# Predictions of a model fitted to DFT for materials that may not exist (not first-principles results)

Within ML-DFT (r2SCAN), Ge$_{2}$O$_{6}$Sb (space group P4$_{2}$/mnm, tetragonal) is found to have a ΔE$_{f}$ of -1.53 eV atom⁻¹.
LiNdSn$_{2}$ (space group Cmcm, orthorhombic) was studied in ML-DFT (r2SCAN), where its ΔE$_{f}$ equals -0.65 eV atom⁻¹.
NbP$_{2}$Rh (space group Pnma, orthorhombic) was studied in ML-DFT (r2SCAN), where its ΔE$_{f}$ equals -0.85 eV atom⁻¹.
Ti4Tl2Zn3 (space group I4/mmm) was studied in ML-DFT (r2SCAN), where its ΔE$_{f}$ equals -0.09 eV atom⁻¹.